# A fitted model's guesses for real and hypothetical materials (not calculations)

At the ML-r²SCAN+rVV10 shifted to the HSE06 gap level, C26H36RuO4Ir2 (space group P-1) shows an ideal solar conversion efficiency of a 0.5 micron thick PV cell without phonon-assisted absorption of 1.1 %.

According to ML-r²SCAN shifted to the HSE06 gap, AgRhS2 (space group P-3m1) has an ideal solar conversion efficiency of a 0.5 micron thick PV cell without phonon-assisted absorption of 18.9 %.

According to ML-r²SCAN+rVV10 shifted to the HSE06 gap, Rb4Na2Bi2Br9Cl3 (space group P-3) has an ideal solar conversion efficiency of a 0.5 micron thick PV cell without phonon-assisted absorption of 0.1 %.

At the ML-r²SCAN+rVV10 shifted to the HSE06 gap level, Rb2RhTe2S (space group C2/m) shows an ideal solar conversion efficiency of a 0.5 micron thick PV cell without phonon-assisted absorption of 25.1 %.

At the ML-r²SCAN shifted to the HSE06 gap level, AgNb3O8 (space group Ibam) shows an ideal solar conversion efficiency of a 0.5 micron thick PV cell without phonon-assisted absorption of 1.9 %.

At the ML-r²SCAN+rVV10 shifted to the HSE06 gap level, Li2Pu2Br5Cl5 (space group P2) shows an ideal solar conversion efficiency of a 0.5 micron thick PV cell without phonon-assisted absorption of 18.0 %.

At the ML-r²SCAN+rVV10 shifted to the HSE06 gap level, Cs3Cu2Br5 (space group Pnma) shows an ideal solar conversion efficiency of a 0.5 micron thick PV cell without phonon-assisted absorption of 0.0 %.

According to ML-r²SCAN shifted to the HSE06 gap, NaLi7C2O8 (space group Cmc21) has an ideal solar conversion efficiency of a 0.5 micron thick PV cell without phonon-assisted absorption of 0.0 %.

According to ML-r²SCAN shifted to the HSE06 gap, RbPtPdF5 (space group Pnma) has an ideal solar conversion efficiency of a 0.5 micron thick PV cell without phonon-assisted absorption of 9.1 %.

According to ML-r²SCAN shifted to the HSE06 gap, Cs2AuF5 (space group P4/mmm) has an ideal solar conversion efficiency of a 0.5 micron thick PV cell without phonon-assisted absorption of 0.4 %.

At the ML-r²SCAN+rVV10 shifted to the HSE06 gap level, YScTe3 (space group P31m) shows an ideal solar conversion efficiency of a 0.5 micron thick PV cell without phonon-assisted absorption of 12.5 %.

At the ML-r²SCAN+rVV10 shifted to the HSE06 gap level, C2H5Cu2N5O5Bi (space group P21/c) shows an ideal solar conversion efficiency of a 0.5 micron thick PV cell without phonon-assisted absorption of 0.8 %.

At the ML-r²SCAN+rVV10 shifted to the HSE06 gap level, B5P3H13Pb3O6 (space group P1) shows an ideal solar conversion efficiency of a 0.5 micron thick PV cell without phonon-assisted absorption of 0.8 %.

According to ML-r²SCAN+rVV10 shifted to the HSE06 gap, Ca2CdCl6 (space group C2/m) has an ideal solar conversion efficiency of a 0.5 micron thick PV cell without phonon-assisted absorption of 0.0 %.

At the ML-r²SCAN+U shifted to the HSE06 gap level, RbCr3Co3O12 (space group Pcca) shows an ideal solar conversion efficiency of a 0.5 micron thick PV cell without phonon-assisted absorption of 13.0 %.

At the ML-r²SCAN+rVV10 shifted to the HSE06 gap level, Pa7Te2Pt3I14Cl2 (space group C2/c) shows an ideal solar conversion efficiency of a 0.5 micron thick PV cell without phonon-assisted absorption of 22.6 %.